Estimates, from a fitted model

For each compound: ML-estimated thermal conductivity [W/(m K)]; ML-estimated Debye temperature θ_D [K]; ML-estimated bulk modulus [GPa]
InAs0.27Sb0.73 = 6.3 220 50.1
ScNiIr = 13 310 181
BaGaAsO = 2.9 290 62
EuFeSCl3 = 1.3 210 30.9
O3Ni3Sb4 = 24 300 108
Tl6MnSe4 = 0.47 110 24.6
GaGeSe = 11 230 37.5
Ca0.64Sr0.36F2 = 4.0 440 75
Ca0.89Mg0.11CO3 = 2.4 500 76
LiB4 (No. 127) = 32 1100 129
Ba0.2Eu1.8SiS4 = 1.2 260 47.7
CuWO2 = 6.4 320 176
Te5Co = 1.4 190 38.1
Yb4Si2Se3O7 = 3.1 330 123
NaB0.86Lu0.14F4 = 2.7 290 26.6
Ba2MgSb2 = 1.0 190 31.1
NaZnCl3 = 1.0 200 18.0
HfIrSb = 7.5 270 170
V2PdS6 = 13 290 47.0
Sm0.25Nd0.75Pt2Si2 = 16 260 161
CdAs0.2P1.8O6 = 3.0 430 68
AlN0.23Sb0.77 = 5.5 300 70
AlZr2HO6 = 3.8 610 171
Ag2CsSb = 0.58 120 24.0
Mn(BrO3)2 = 2.3 250 21.5
Hf0.747Ge0.083PdS4 = 8 230 33.4
Al7BP8 = 14 530 94
Nb3.9Ge0.1 = 31 280 179
Mg2Ge0.2C0.8 = 6.6 700 84
Cd0.91Mn0.09Te = 2.0 150 40.5
RbNaTb2S4 = 2.3 280 47.2
VAg3S4 (I-43m) = 0.68 180 36.7